Rough figures, taken from calculations and perturbed at random

Task: estimate the approximate HSE result for N on O's site next to Y on Hf's site in monoclinic HfO2 (space group P21/c) (remark: the host may rearrange around N_O–Y_Hf(+5); N_O–Y_Hf(+5) may not be converged; N_O(+5) may not be converged).
Answer: binding energy E_b (positive = bound) for N_O^{5+} + Y_Hf^{0} → (N_O-Y_Hf)^{5+} 1.4 eV

Task: estimate the approximate HSE result for Sc on Si's site next to Sc on Si's site in 4H-SiC (space group P63mc).
Answer: binding energy E_b (positive = bound) for neutral pair from neutral constituents -0.15 eV

Q: What does approximate HSE give for Ca on Zr's site next to F on O's site in monoclinic ZrO2 (space group P21/c)?
A: The binding energy E_b (positive = bound) for Ca_Zr^{2-} + F_O^{+} → (Ca_Zr-F_O)^{-} is 1.15 eV.

Task: estimate the approximate HSE result for a nearest-neighbor Y_Al–Hf_Al pair in wurtzite aluminum nitride.
Answer: binding energy E_b (positive = bound) for Hf_Al^{+} + Y_Al^{0} → (Hf_Al-Y_Al)^{+} -0.52 eV

Task: estimate the approximate HSE result for a nearest-neighbor H_i–H_i pair in α-aluminum oxide (remark: a lower state of H_i–H_i(+3) may be missing).
Answer: binding energy E_b (positive = bound) for Fermi energy at the valence band edge 0.43 eV

Task: estimate the approximate r²SCAN result for Ge_i migration in zinc-blende gallium(III) arsenide (doubly positive).
Answer: E_m (3D) 1.48 eV

Q: What does approximate HSE give for a nearest-neighbor S_Si–Bi_Si pair in silicon-I?
A: The binding energy E_b (positive = bound) for Fermi energy at the valence band edge is -0.3 eV.

Task: estimate the approximate HSE result for a nearest-neighbor V_Ga–Sn_Ga pair in wurtzite gallium(III) nitride (space group No. 186).
Answer: double acceptor level (2−/−) above E_v 1.91 eV

Q: What does approximate HSE give for a nearest-neighbor Li_Ga–Ca_Ga pair in monoclinic gallium(III) oxide?
A: The acceptor level (−/0) above E_v is 2.13 eV.

Q: What does approximate HSE give for a nearest-neighbor Hf_Si–C_O pair in alpha-quartz silicon dioxide (space group No. 154) (remark: C_O–Hf_Si(-1) has rearranged away from the named sites; C_O–Hf_Si(-2) has rearranged away from the named sites)?
A: The double acceptor level (2−/−) above E_v is 4.33 eV.

Task: estimate the approximate HSE result for a nearest-neighbor Sn_C–Be_C pair in cubic C (carbon) (space group No. 227).
Answer: double acceptor level (2−/−) above E_v 5.67 eV